It is known that Cu3TiSn2O9 has an ML-estimated bandgap of 1.73 eV.